- amorphous Sb47B30P23 oxide: ML-r2SCAN+rVV10 (remark: a learned potential made the glass) density 4.2 g/cm³
- amorphous Ta11.6Hf9.3Ti6.4Al4.8O67.8: ML-r2SCAN+rVV10 (remark: a learned potential made the glass) density 7.0 g/cm³